# A fitted model's guesses for materials that may not exist

Formula; Space group; Method; Remark; Result
SnO1.22N0.52 on 4H-SiC; -; ML-r²SCAN with hybrid band edges; "a learned potential made the glass; this method failed a lab check"; ΔEc (Sn1O1.22N0.52 relative to 4H-SiC) -1.51 eV
C2H8B2F6LiNO; Cmcm, no. 63; ML-r²SCAN+rVV10; without LO-TO splitting; highest Γ-point phonon frequency 3617 cm^-1
monolayer MoS2 on Ti(11-20); -; ML-r²SCAN+rVV10 with HSE06 band edges; this method failed a lab check; n-SBH 1.14 eV
Pb3AgK5Cl12; P1, no. 1; ML-HSEsol; -; estimated Eg 4.16 eV
Sb (01-12)/1L-Bi2Te3; -; ML-r²SCAN+rVV10; -; rigid work of separation 0.34 J m-2
Fe2Li2SrF9 (110); P2_1/c, no. 14; ML-RPBE; -; H adsorption energy (RPBE) -0.19 eV
amorphous Ge26In8Te66; -; ML-r²SCAN+rVV10; a learned potential made the glass; formation energy E_f -0.01 eV atom⁻¹
MoIr on InP(001); -; ML-r²SCAN; -; interface energy 0.80 J m-2